Values estimated by a neural network (not simulated directly).

Q: What does ML-r2SCAN+rVV10 with HSE06 band edges give for RuAl(110) on Ga2O3(11−20) (corundum structure)?
A: The electron barrier is 0.64 eV.

Task: estimate the ML-r2SCAN+rVV10 result for W(110) on CuAlO2(01−12) (delafossite structure) (remark: this method failed a lab check).
Answer: work of separation 2.05 J/m²

Q: What does ML-r2SCAN+rVV10 give for InSTi2 (R3m)?
A: The shear modulus is 65 GPa.

Task: estimate the ML-HSE06 hybrid DFT result for NiRb2Se3 (R3).
Answer: electronic permittivity 5.59

Task: estimate the ML-r2SCAN+rVV10 result for the (21-30) facet of ordered GaSb0.75As0.25 (P63mc).
Answer: ionization energy 4.78 eV

Task: estimate the ML-r2SCAN meta-GGA result for MnRh2Si9Y2 (Pmma).
Answer: shear modulus 87 GPa

Task: estimate the ML-r2SCAN+rVV10 result for Br6GeTi (R-3).
Answer: bulk modulus 19.8 GPa

Task: estimate the ML-r2SCAN meta-GGA result for B4WY (Cmmm).
Answer: formation energy -0.60 eV per atom

Task: estimate the ML-r2SCAN+rVV10 result for Fm-3m CaF2(111) deposited on Pm-3m Ca3PN(110) (remark: this method failed a lab check).
Answer: work of separation 0.45 J/m²

Task: estimate the ML-r2SCAN meta-GGA result for ClF7H16N8Zn8 (P1).
Answer: formation energy -1.00 eV per atom

Task: estimate the ML-r2SCAN meta-GGA result for the (001) facet of Ac2CaO6Pb (P21/c).
Answer: ionization energy 4.78 eV

Q: What does ML-r2SCAN meta-GGA give for Ni2Sn3Sr3 (C2/m)?
A: The formation energy is -0.49 eV per atom.

Task: estimate the ML-r2SCAN meta-GGA result for Sc3AlV2C (I41/amd).
Answer: shear modulus 66 GPa

Q: What does ML-r2SCAN with hybrid band edges give for the monolayer MoS2/amorphous AlPO4 interface (remark: a learned potential made the glass; this method failed a lab check)?
A: The electron barrier is 2.86 eV.

Task: estimate the ML-r2SCAN meta-GGA result for the (001) facet of Ga3NiY2 (Pmm2).
Answer: surface energy 1.38 J/m²

Task: estimate the ML-r2SCAN meta-GGA result for neutral V_Sb in CrSb2 (C2/m) (Sb-rich).
Answer: formation energy 1.09 eV

Task: estimate the ML-r2SCAN with hybrid band edges result for the Si/amorphous Si0.9Mg0.1O1.9 interface (remark: a learned potential made the glass; this method failed a lab check).
Answer: electron barrier 2.89 eV

Task: estimate the ML-r2SCAN meta-GGA result for BaHf2Sn4 (I4/mmm).
Answer: shear modulus 31.1 GPa

Task: estimate the ML-r2SCAN meta-GGA result for the (10-10) facet of S2SiY3 (P-3m1).
Answer: work function 2.73 eV

Task: estimate the ML-r2SCAN+rVV10 with HSE06 band edges result for S_Be in Be4S5Zn (R3m) (remark: further charges may be stable).
Answer: transition level above valence band (+1/0) 0.64 eV

Q: What does ML-r2SCAN meta-GGA give for Sr3Ta3In2Ga8Pt3 (P-6m2)?
A: The formation energy is -0.54 eV per atom.

Q: What does ML-r2SCAN+rVV10 give for the ZrSiSe–monolayer MoTe2 interface?
A: The unrelaxed work of separation is 0.31 J/m².

Q: What does ML-r2SCAN+rVV10 with HSE06 band edges give for monolayer PtS2 on Ca2N (remark: this method failed a lab check)?
A: The electron barrier is 0.90 eV.

Task: estimate the ML-r2SCAN meta-GGA result for a neutral Be vacancy in Ru2BeSi (I4/mmm) (Be-rich).
Answer: formation energy 2.10 eV